Estimates, from a fitted model

# ML-estimated E_g [electron-volts]; ML-estimated melting point [K]
CsNdSe₂ | 2.95 1700
AlPrS₃ | 2.73 1500
Bi₃Cs₃Sc₄Se₁₂ | 1.10 1300
Zn₀.₆Cd₃.₄Te₃Se | 1.54 1300
BeTe₃Ti | 0.15 1300
Rb₀.₉₇K₀.₀₃Cl | 8.25 960
Ga₂GeLi₂Se₆ | 2.61 1000
N₂NdOTa | 1.95 2300
orthorhombic Ba₀.₄Sr₀.₆Si₂ (Pnma) | 1.26 1400
O₅PtTa | 2.25 1700
LaOP | 0.78 1900
H1.98Fe0.02 | 12.15 29
In2SnTe | 0.18 640
ZnFe0.62Ga1.38O4 | 2.46 1700
Li₁₆Ta₂OP₀.₀₅N₇.₉₅ | 3.46 1400
CaGe₂HfS₇ | 2.44 1300
Sn2SbS1.9Se0.1I3 | 1.60 670
CsTi₀.₃W₁.₇O₆ | 3.31 1300
B₁₄CuLi | 1.70 2000
Sr2Mn3O8 | 1.73 1800
SrGeCdSe4 | 2.45 1200
CsGaP₂S₇ | 3.20 900
Li₀.₉₈Zn₀.₁Ge₁.₉Ga₀.₀₂N₃ | 3.79 1600
In₀.₄Al₁.₆O₃ | 5.71 2200
As₂CoF₁₂ | 4.96 450
HfSe₃Sn | 0.98 1300
HfMgS₄Tl₂ | 1.93 1300
Nd₀.₀₂Dy₀.₉₈NbO₄ | 4.89 2100
Ag₁₀Rb₄S₁₄Sn₂Zn₃ | 2.04 1100
BiErFe₆O₁₆Sr₄ | 2.07 1700
CsS₃YZn | 3.32 1600
BaIn₂Se₆Sn | 1.80 1100